Estimated by a model fitted to DFT

La substituting for Zn and a single Si atom replacing Zn side by side in wurtzite ZnO was studied in ML-HSE06, where its fixed-charge binding energy for La_Zn(+1) + Si_Zn(+2) → La_Zn–Si_Zn(+3) equals -0.81 eV.

A complex of substitutional Al on the Ti sublattice and Y at a Ti site in anatase TiO2 was studied in estimated HSE06, where its equilibrium binding energy at the host's own trapped hole's level equals 0.58 eV.